# ML estimates for materials that may not exist (not calculations)

Compound & Space group & Method & Magnetisation [T] \\
\hline
Eu₃B₂ & #193 & ML-r2SCAN meta-GGA & 1.828 \\